Surrogate-model predictions for known or invented materials:

Calculations on a (11-20)-oriented surface of B22P3SeS3 (P-3m1) with ML-r²SCAN yield an ionization potential of 5.45 eV.
Calculations on a (210)-oriented surface of Cd2Si2AsP3 (C2) with ML-r²SCAN yield an ionization potential of 5.57 eV.
Calculations on the (0001) surface of KRh11O16F2 (R-3m) with ML-r²SCAN yield an ionization potential of 4.64 eV.
Calculations on the (10-12) surface of Si2P2O (P-3m1) with ML-r2SCAN+rVV10 yield an ionization potential of 5.83 eV.
Calculations on the (314) surface of BSF (Cmcm) with ML-r²SCAN yield an ionization potential of 7.05 eV.
With ML-r²SCAN, we obtain for the (11-20) surface of SrErAl3SiO3I4 (P63mc) (remark: 4f levels left out) an ionization potential of 4.77 eV.
Calculations on a (11-20)-oriented surface of Al2PAs (R3m) with ML-r2SCAN+rVV10 yield an ionization potential of 5.75 eV.
Calculations on a (011)-oriented surface of ZnMg2Sr5GeP4 (P2_12_12_1) with ML-r2SCAN+rVV10 yield an ionization potential of 3.06 eV.